Surrogate-model predictions

We ran ML-estimated HSE06 hybrid DFT on a Be atom occupying an Al lattice site adjacent to a Ti atom occupying an Al lattice site in sapphire (aluminum(III) oxide) (remark: shallow levels aren't counted) and found that its (0/+) defect level above the top of the valence band is 0.69 eV.

We ran ML-estimated HSE06 hybrid DFT on a Sr atom occupying a Hf lattice site adjacent to the Fe interstitial in monoclinic hafnium(IV) oxide (#14) (remark: shallow levels aren't counted) and found that its (-/0) defect level above the top of the valence band is 2.87 eV.

We ran ML-estimated HSE06 hybrid DFT on a Si atom occupying a W lattice site adjacent to the N interstitial in tungstenite (tungsten(IV) sulfide) (#194) (remark: shallow levels aren't counted) and found that its (-/0) defect level above the top of the valence band is 0.37 eV.

We ran ML-estimated HSE06 hybrid DFT on a Li atom occupying a C lattice site adjacent to a C vacancy defect in 4H-carborundum (remark: shallow levels aren't counted) and found that its (2-/-) defect level above the top of the valence band is 2.74 eV.